Estimated by a model fitted to DFT

Calculations on a cubic Ti3AlN(100)/tetragonal Zr2Ni(211) stack with ML-predicted r2SCAN+rVV10 yield a work of separation of 3.43 J/m². With ML-predicted r2SCAN+rVV10, we obtain for a monoclinic Ir4Si5(100)/rhombohedral BaTiF6(11-20) stack (remark: this method failed a lab check: work of separation) a work of separation of 0.46 J/m². With ML-predicted r2SCAN+rVV10, we obtain for a cubic Co2MnGa(110)/rhombohedral Bi2Se3(0001) stack (remark: this method failed a lab check: work of separation) a work of separation of 1.12 J/m². Calculations on a tetragonal Nb5Ge3(101)/cubic BaMoO3(111) stack with ML-predicted r2SCAN+rVV10 yield a work of separation of 3.36 J/m². With ML-predicted r2SCAN+rVV10, we obtain for a cubic Co2MnSi(110)/tetragonal TaAs(103) stack a work of separation of 2.67 J/m². With ML-predicted r2SCAN+rVV10, we obtain for a cubic NiMnSb(100)/cubic ErSb(100) stack a work of separation of 2.58 J/m². Calculations on a hexagonal BaAg5(0001)/cubic LuPd(100) stack with ML-predicted r2SCAN+rVV10 yield a work of separation of 2.38 J/m². With ML-predicted r2SCAN+rVV10, we obtain for a cubic Na(100)/tetragonal Y2Ge2O7(001) stack (remark: this method failed a lab check: work of separation) a work of separation of 0.77 J/m². Calculations on P63/mmc Dy(10-10) on Pm-3m YZn(100) with ML-predicted r2SCAN+rVV10 yield a work of separation of 2.47 J/m². Calculations on Cmcm ScSi(010) on C2/c V2Se9(110) with ML-predicted r2SCAN+rVV10 (remark: this method failed a lab check: work of separation) yield a work of separation of 1.88 J/m². With ML-predicted r2SCAN+rVV10, we obtain for an orthorhombic TiSi(210)/hexagonal BaNiO3(11-20) stack (remark: this method failed a lab check: work of separation) a work of separation of 2.25 J/m². With ML-predicted r2SCAN+rVV10, we obtain for P63/mmc Lu(10-10) on P63/mmc NbSe2(0001) a work of separation of 2.87 J/m². Calculations on a cubic TiW(111) [bcc (111)]/cubic NiAl(110) stack with ML-predicted r2SCAN+rVV10 yield a work of separation of 3.81 J/m². Calculations on P42/mnm IrO2(110) on P-6m2 GaSe(0001) with ML-predicted r2SCAN+rVV10 (remark: this method failed a lab check: work of separation) yield a work of separation of 0.47 J/m². With ML-predicted r2SCAN+rVV10, we obtain for a tetragonal Bi2O2Se(103)/tetragonal Bi2O2Te(103) stack a work of separation of 1.2 J/m². Calculations on P-3m1 Ta2C(01-11) on Ibam SiSe2(110) with ML-predicted r2SCAN+rVV10 (remark: this method failed a lab check: work of separation) yield a work of separation of 1.18 J/m². With ML-predicted r2SCAN+rVV10, we obtain for a hexagonal ThIr5(10-10)/tetragonal Nb4N5(100) stack a work of separation of 2.9 J/m². With ML-predicted r2SCAN+rVV10, we obtain for a cubic Nb3Te(111)/cubic TmIn3(111) stack a work of separation of 2.56 J/m². Calculations on Fm-3m GeTe(100) on P4/nmm BaHBr(001) with ML-predicted r2SCAN+rVV10 yield a work of separation of 0.23 J/m². With ML-predicted r2SCAN+rVV10, we obtain for Pt(111) on Mo-ended Mo3Si(001) (A15 structure) (remark: this method has passed no lab check, and failed one on pairs that react) a work of separation of 4.55 J/m². Calculations on a tetragonal Hf3Si2(100)/cubic C(110) stack with ML-predicted r2SCAN+rVV10 (remark: this method failed a lab check: work of separation) yield a work of separation of 4.57 J/m². With ML-predicted r2SCAN+rVV10, we obtain for an orthorhombic TaNi3(010)/SiC(110) [F-43m] stack (remark: this method failed a lab check: work of separation) a work of separation of 4.2 J/m². Calculations on P6/mmm ZrB2(11-20) on P63/mmc Co(0001) with ML-predicted r2SCAN+rVV10 yield a work of separation of 3.95 J/m². With ML-predicted r2SCAN+rVV10, we obtain for Pm-3m VTc(111) on Fm-3m InTe(111) a work of separation of 3.25 J/m².